formula & space group & method & remark & predicted band gap E$_{g}$ [eV] \\
\hline
Ti2Be2Fe4Si4Ge & C2/m & ML-r2SCAN & - & 0.00 \\
Ga3 Ni1 Ru2 Y3 & P$\bar{6}$2m, no. 189 & ML-r2SCAN & - & 0.00 \\
Al4 Ba1 Se7 & Pmmm, no. 47 & ML-r2SCAN+rVV10 & - & 2.82 \\
Co1 F12 Os2 & P$\bar{1}$, no. 2 & ML-r2SCAN+U & - & 1.68 \\
DySnO3F & C2/m & ML-r2SCAN+rVV10 & 4f levels left out & 3.72 \\
Al2 As3 In6 P5 & C2, no. 5 & ML-r2SCANh & - & 1.68 \\
Cs1 K3 Sr4 Te6 & P1, no. 1 & ML-r2SCAN & - & 2.53 \\
Fe1 Ir1 Mn2 Ni12 & P4/mmm, no. 123 & ML-r2SCAN & - & 0.00 \\
As3 S1 Sn8 Te4 & I$\bar{4}$, no. 82 & ML-r2SCAN & - & 0.00 \\
Cd6 S3 Se1 Te2 & P$\bar{4}$2$_{1}$m, no. 113 & ML-r2SCAN & - & 0.96 \\
Ba1 Nd2 O7 Rh2 & Cc, no. 9 & ML-r2SCAN & 4f levels left out & 0.80 \\
As1 F13 O2 W2 & P$\bar{1}$, no. 2 & ML-r2SCAN+rVV10 & - & 4.56 \\